LaZn5 on c-BN(001) by ML-DFT-r2SCAN => interface energy E_int 3.58 J/m^2
tetragonal Sr₅Ag₄Rh₃Au (P4/mmm) by ML-DFT-r2SCAN => E_form -0.27 eV atom⁻¹
film of crystalline Zr₃WN₄ on HfO₂, interfacial oxygen 4.5 nm⁻² by ML-DFT-r2SCAN (remark: a learned potential made the glass) => W_sep (unrelaxed) 5.02 J/m^2
melt-quenched amorphous Zr₁₈.₁Al₈.₇Ti₈O₆₅.₂ by ML-r2SCAN+rVV10 (remark: a learned potential made the glass) => ΔEf -3.48 eV atom⁻¹